Calculated results with some random noise added

Task: estimate the approximate HSE06 result for Si on the Al sublattice with substitutional C on the O site as its nearest neighbour in alpha-Al2O3 (R-3c).
Answer: ε(-1/-3) above the valence band maximum 7.9 eV

Task: estimate the approximate HSE06 result for La on the Hf site next to Mg at a Hf site in baddeleyite-type HfO2 (remark: the host may rearrange around La_Hf–Mg_Hf(+2); the host may rearrange around La_Hf–Mg_Hf(0)).
Answer: +2/0 thermodynamic level (from VBM) 0.14 eV

Q: What does approximate HSE06 give for Nb on Mo's site next to a vacancy of Mo in bulk 2H-MoS2 (remark: Nb_Mo–v_Mo(-3) may not be converged)?
A: The thermodynamic charge transition level (-2/-3) from the valence band is 1.18 eV.

Q: What does approximate HSE06 give for C on O's site next to Hf on Ga's site in beta-Ga2O3 (C2/m)?
A: The +1/-1 level, VBM-referenced is 3.1 eV.

Q: What does approximate HSE06 give for As on Si's site next to a vacancy of Si in alpha-quartz SiO2 (P3221) (remark: As_Si–v_Si(+1) may not be converged)?
A: The +1/0 level relative to the VBM is 2.65 eV.

Q: What does approximate HSE06 give for C substituting for Si next to Cl on the C sublattice in 4H-SiC (remark: C_Si–Cl_C can rearrange into a lower defect)?
A: The ε(+3/+2) above the valence band maximum is 0.71 eV.

Task: estimate the approximate HSE06 result for the Ge_Zr-Ta_Zr pair in monoclinic ZrO2 (P21/c).
Answer: location of ε(+2/+1) above the valence band edge 0.39 eV

Task: estimate the approximate HSE06 result for a complex of substitutional gold on the silicon sublattice and a fluorine atom at an interstitial site in Si-I.
Answer: transition level above valence band (+2/+1) -0.13 eV

Q: What does approximate HSE06 give for a complex of one P atom in place of a host Si atom and a single P atom replacing Si at nearest-neighbour separation in β-Si3N4 (P63/m) (remark: some electrons of P_Si–P_Si(-4) may be the host's own; P_Si–P_Si(-4) may not be converged)?
A: The ε(-2/-4) referenced to the valence band edge is 5.29 eV.

Q: What does approximate HSE06 give for the nearest-neighbour pair of Cd substituting for Ga and one P atom in place of a host N atom in wurtzite GaN (remark: Cd_Ga–P_N can rearrange into a lower defect)?
A: The ε(0/-1) − E_V is 1.4 eV.

Q: What does approximate HSE06 give for a nearest-neighbor pair of an O interstitial and Si in place of one Y atom in cubic Y2O3 (remark: the host may rearrange around Si_Y–O_i(+3))?
A: The transition level above valence band (+3/+1) is 1.22 eV.

Q: What does approximate HSE06 give for the H_i-H_i pair in bixbyite Sc2O3?
A: The ε(+2/0) − E_V is 4.27 eV.

Task: estimate the approximate HSE06 result for Y in place of one Hf atom beside a N_O substitution in hafnon, HfSiO4.
Answer: position of the -1/-2 level above the VBM 2.54 eV

Q: What does approximate HSE06 give for Sc on Mg's site next to interstitial H in rock-salt MgO (remark: at or just beyond a band edge in HSE06)?
A: The location of ε(0/-1) above the valence band edge is 6.81 eV.

Task: estimate the approximate HSE06 result for the first-neighbour pair formed by a vacancy left by a missing O atom and one N atom in place of a host O atom in anatase TiO2 (remark: N_O–v_O(+7) may not be converged; N_O–v_O(+1) is lower with its parts further apart; a level of N_O–v_O may be missing).
Answer: ε(+7/+1) above the valence band maximum 2.11 eV

Task: estimate the approximate HSE06 result for the V_C defect immediately neighbouring Ge substituting for C in diamond.
Answer: +1/0 thermodynamic level (from VBM) 0.3 eV